A fitted model's guesses for known or invented materials (not simulated directly)

Crystal  Space group  System  Method  Remark  Result
hexagonal ordered TaSn$_{0.75}$Ge$_{0.25}$H  #187  -  ML-DFT (r2SCAN)  -  shear modulus of elasticity 60 GPa
CuInSe$_{2}$ (101) covered by MoSe$_{2}$ (0001), lattice match 2  -  -  ML-r²SCAN+rVV10  this method failed a lab check  work of separation per unit area 0.22 J/m^2
largely disordered Cu3Pt on amorphous ZrO2 with 4.5 O/nm² between them  -  -  ML-DFT (r2SCAN)  a learned potential made the glass  W$_{sep}$ (unrelaxed) 2.64 J/m^2
K solute in Pt at 700 K  -  -  ML-DFT (r2SCAN)  -  free energy change per solute atom on segregation from the bulk to grain boundaries -1.28 eV
cubic SrPdSi  #198  -  ML-r²SCAN, quasi-harmonic to first order  -  mean linear thermal expansion coefficient at 300 K from r2SCAN 9.6 ×10⁻⁶ K⁻¹
PtAu3  Pm-3m  -  ML-PBEsol + spin-orbit coupling  -  room-temperature resistivity 5.1 μΩ·cm
rhombohedral Na$_{2}$MoO$_{4}$  #148  (21$\bar{3}$1) surface, from the bulk band edges  ML-hybrid DFT (HSE06)  -  ionisation energy 7.74 eV
C9H12N2O3S  P-1  -  ML-r²SCAN+rVV10  -  m$_{e}$* 6.8 m_0